{"formula": "LaTiAl10IrRh", "sg": "P3m1, trigonal", "xc": "ML-DFT (r2SCAN)", "predicted bandgap [eV]": 0.00}